Estimates for ideal, clean interfaces

{"compound": "P4₁2₁2 Ti₅Si₄(001) on P4/mmm NbRu(110)", "method": "estimated r²SCAN+rVV10", "interface separation energy [J/m^2]": 4.25}
{"compound": "Pnma PtSi(100) on Pnma Sn₂S₃(001)", "method": "estimated r²SCAN+rVV10", "remark": "this method failed a lab check: work of separation", "interface separation energy [J/m^2]": 0.95}
{"compound": "P6̄m2 ZrTe(101̄0) on P4/mmm CoPt(001)", "method": "estimated r²SCAN+rVV10", "interface separation energy [J/m^2]": 2.21}
{"compound": "Fm3̄m VH₂(110) on Fd3̄m CoCr₂O₄(110)", "method": "estimated r²SCAN+rVV10", "remark": "this method failed a lab check: work of separation", "interface separation energy [J/m^2]": 2.17}
{"compound": "P4/mmm TiAl(110) on Fm3̄m Rb₂S(110)", "method": "estimated r²SCAN+rVV10", "remark": "this method failed a lab check: work of separation", "interface separation energy [J/m^2]": 0.68}
{"compound": "Pnnm RuP2(001) on Fddd Ag2SeO4(001)", "method": "estimated r²SCAN+rVV10", "interface separation energy [J/m^2]": 1.73}
{"compound": "Fe(110) on MgTiO3(0001) (ilmenite structure)", "method": "estimated r²SCAN+rVV10", "remark": "this method failed a lab check: a work of adhesion's change between two substrates", "work of interfacial separation per unit area [J/m^2]": 0.99}
{"compound": "F4̄3m GaAs(100) on Fm3̄m Na₂S(111)", "method": "estimated r²SCAN+rVV10", "interface separation energy [J/m^2]": 0.65}
{"compound": "SiO₂(100) (rutile structure) covered by Pt(001)", "method": "estimated r²SCAN+rVV10", "remark": "this method failed a lab check: a work of adhesion's change between two substrates", "work of interfacial separation per unit area [J/m^2]": 0.37}
{"compound": "Cmc2₁ Cs₂S₃(110) on R3̄m KHoS₂(0001)", "method": "estimated r²SCAN+rVV10", "interface separation energy [J/m^2]": 0.51}
{"compound": "Im3̄m Mo(111) on F4̄3m AlAs(110)", "method": "estimated r²SCAN+rVV10", "remark": "this method failed a lab check: work of separation", "interface separation energy [J/m^2]": 2.88}
{"compound": "I4/mmm Pa(110) on Pbcm TlF(100)", "method": "estimated r²SCAN+rVV10", "remark": "this method failed a lab check: work of separation", "interface separation energy [J/m^2]": 1.33}